According to ML-r²SCAN, the ZrO2–YW interface (remark: a learned potential made the glass) has a unrelaxed work of separation of 3.95 J/m².
According to ML-r²SCAN, Zr2AlZn12Fe3Pd4 (Immm, No. 71) has an estimated band gap of 0.00 eV.